{"formula": "interface of SrTiO3 with Pb0.5Ca0.5SnO3 on SrTiO3(001)", "xc": "an ML model of a dielectric-dependent hybrid with spin–orbit coupling", "remark": "this method failed a lab check", "valence band offset ΔE_v (positive if lower in the second layer) [eV]": -0.63}
{"formula": "SrNd2Ga2O7", "sg": "P42/mnm", "xc": "ML-DFT-HSE06", "remark": "4f levels left out", "estimated E_g [eV]": 5.10}
{"formula": "ReAlSi", "sg": "C2", "case": "temperature: 300", "xc": "ML-DFT-r2SCAN", "average lattice thermal conductivity κ_L at 300 K without isotope scattering (Boltzmann transport equation, r2SCAN) [W/m·K]": 16.5}
{"formula": "glassy tin indium hafnium aluminum oxide (In/(Sn+In+Hf+Al) = 0.25, Hf/(Sn+In+Hf+Al) = 0.2, Al/(Sn+In+Hf+Al) = 0.19)", "xc": "ML-r²SCAN+rVV10", "remark": "a learned potential made the glass", "modulus of elasticity [GPa]": 131}